Estimated by a model fitted to DFT

Compound & Theory & Remark & W$_{sep}$ [J/m2] \\
\hline
Pm-3m ScAl3(111) on I4/m Ti5Te4(100) & ML-r²SCAN+rVV10 & - & 0.8 \\
Hf$_2$S(0001) [P6$_3$/mmc] grown on ZrTe(11$\bar{2}$0) [P$\bar{6}$m2] & ML-r²SCAN+rVV10 & - & 2.5 \\
NbB$_2$(10$\bar{1}$1) [P6/mmm] grown on CoSi(111) [P2$_1$3] & ML-r²SCAN+rVV10 & - & 3.6 \\
CaPtO$_3$(001) [Cmcm] grown on SrTe(100) [Fm$\bar{3}$m] & ML-r²SCAN+rVV10 & - & 1 \\
TbAs(100) [Fm$\bar{3}$m] grown on HoS(100) [Fm$\bar{3}$m] & ML-r²SCAN+rVV10 & - & 1 \\
VNi$_3$(101) [I4/mmm] grown on SrTl(110) [Pm$\bar{3}$m] & ML-r²SCAN+rVV10 & - & 2.8 \\
ZrSi$_2$(001) [Cmcm] grown on Ge(100) [Fd$\bar{3}$m] & ML-r²SCAN+rVV10 & this method failed a lab check: work of separation & 1.6 \\
YPd$_3$(111) [Pm$\bar{3}$m] grown on As$_2$Te$_3$(100) [C2/m] & ML-r²SCAN+rVV10 & this method failed a lab check: work of separation & 1.5 \\
CaS(100) [Fm$\bar{3}$m] grown on LaAsTe(101) [Pnma] & ML-r²SCAN+rVV10 & - & 0.5 \\
P2/c Lu2WO6(101) on P2/c YTaO4(001) & ML-r²SCAN+rVV10 & - & 2.3 \\
Nb$_3$Au(100) [Pm$\bar{3}$n] grown on VTc(111) [Pm$\bar{3}$m] & ML-r²SCAN+rVV10 & - & 5 \\
Er$_2$O$_2$Se(0001) [P$\bar{3}$m1] grown on ScAl$_3$C$_3$(0001) [P6$_3$/mmc] & ML-r²SCAN+rVV10 & - & 1.5 \\